# Values estimated by a neural network for materials that may not exist

Calculations on Al1 La1 O7 Rh1 Ti1 (C2/m) with ML-DFT (r2SCAN) yield a formation energy of -2.7 eV/atom.